Estimates from a network trained on simulations for materials that may not exist

Q: What does ML-r2SCAN give for In7Sr4Ba2O16 (Pm)?
A: The compression modulus is 123 GPa.

Q: What does ML-DD-RSH-CAM give for N on O's site in SrO3 (Aea2) (remark: further charges may be stable)?
A: The acceptor ionization energy (0/-1) is 4.87 eV.

Q: What does an ML model of a learned potential give for non-crystalline Si0.85Ta0.15O2.075?
A: The density is 2.93 g cm⁻³.

Q: What does ML-HSE06 + SOC give for In0.4375Al0.3125Ga0.25P/Al0.375In0.625As0.5P0.5, coherently strained to (001)-oriented In0.1875Al0.8125As (remark: this method failed a lab check)?
A: The CBO (Al0.375In0.625As0.5P0.5 relative to In0.4375Al0.3125Ga0.25P) is -0.05 eV.